# Neural-network predictions for possibly hypothetical materials (not calculations)

Q: What does ML-HSE give for amorphous Si$_{0.6}$Mg$_{0.29}$Ti$_{0.11}$O$_{1.2}$N$_{0.34}$ (remark: a learned potential made the glass)?
A: The predicted band gap (tail states included) is 3.49 eV.